Properties predicted by machine learning for materials that may not exist (not first-principles results):

Crystal & Symmetry & System & Method & Result \\
\hline
RaSr$_{3}$Tl$_{4}$O$_{10}$ & Cmc2$_{1}$ & temperature: 300 & ML-DFT-r2SCAN & isotope-pure κ$_{ph}$ at T = 300 K, averaged over directions (BTE, r2SCAN) 1.47 W m⁻¹ K⁻¹ \\
AgMgInTe$_{3}$ & C222$_{1}$ & temperature: 300 & ML-r²SCAN+rVV10 & isotope-pure κ$_{ph}$ at T = 300 K, averaged over directions (BTE, r2SCAN) 1.63 W m⁻¹ K⁻¹ \\
Na4Ag2Sn3Ge3Se12 & P1 & temperature: 300 & ML-r²SCAN+rVV10 & isotope-pure κ$_{ph}$ at T = 300 K, averaged over directions (BTE, r2SCAN) 0.37 W m⁻¹ K⁻¹ \\
Zn$_{2}$Al$_{2}$S$_{5}$ & P2$_{1}$ & 300 K & ML-DFT-r2SCAN & lattice contribution to thermal conductivity in the isotopically pure limit 9.2 W m⁻¹ K⁻¹ \\
ZrSi2N4 & P31 & at 300 K & ML-DFT-r2SCAN & lattice contribution to thermal conductivity in the isotopically pure limit 11.1 W m⁻¹ K⁻¹ \\
ZnZrF6 & R3m & at 300 K & ML-DFT-r2SCAN & lattice contribution to thermal conductivity in the isotopically pure limit 2.15 W m⁻¹ K⁻¹ \\
AlGa$_{6}$Si$_{4}$As$_{4}$P$_{3}$ & P$\bar{4}$m2 & temperature: 300 & ML-r²SCAN+rVV10 & isotope-pure κ$_{ph}$ at T = 300 K, averaged over directions (BTE, r2SCAN) 43 W m⁻¹ K⁻¹ \\
Sr$_{8}$Mn$_{3}$FeF$_{24}$ & Imm2 & 300 K & ML-DFT-r2SCAN & lattice contribution to thermal conductivity in the isotopically pure limit 1.41 W m⁻¹ K⁻¹ \\
RbSbB2O6 & Cc & - & ML-DFT-r2SCAN & isotope-pure κ$_{ph}$ at T = 300 K, averaged over directions (BTE, r2SCAN) 1.82 W m⁻¹ K⁻¹ \\
Ca$_{6}$HfTe$_{8}$ & Fm$\bar{3}$m & - & ML-DFT-r2SCAN & isotope-pure κ$_{ph}$ at T = 300 K, averaged over directions (BTE, r2SCAN) 2.75 W m⁻¹ K⁻¹ \\
K$_{6}$LiY$_{4}$I$_{4}$F$_{15}$ & Pm & temperature: 300 & ML-DFT-r2SCAN & isotope-pure κ$_{ph}$ at T = 300 K, averaged over directions (BTE, r2SCAN) 0.68 W m⁻¹ K⁻¹ \\
Cu$_{2}$MnSiS$_{4}$ & I4$_{1}$32 & - & ML-DFT-r2SCAN & isotope-pure κ$_{ph}$ at T = 300 K, averaged over directions (BTE, r2SCAN) 3.3 W m⁻¹ K⁻¹ \\
CsTiTlTe$_{2}$Se & C2/m & - & ML-r²SCAN+rVV10 & isotope-pure κ$_{ph}$ at T = 300 K, averaged over directions (BTE, r2SCAN) 0.317 W m⁻¹ K⁻¹ \\
CaBiTaO$_{5}$ & Cmc2$_{1}$ & 300 K & ML-DFT-r2SCAN & lattice contribution to thermal conductivity in the isotopically pure limit 1.90 W m⁻¹ K⁻¹ \\
LaFeN$_{2}$ & I$\bar{4}$2d & 300 K & ML-DFT-r2SCAN & lattice contribution to thermal conductivity in the isotopically pure limit 6.0 W m⁻¹ K⁻¹ \\
CsRbZnSn & Cm & at 300 K & ML-DFT-r2SCAN & lattice contribution to thermal conductivity in the isotopically pure limit 0.49 W m⁻¹ K⁻¹ \\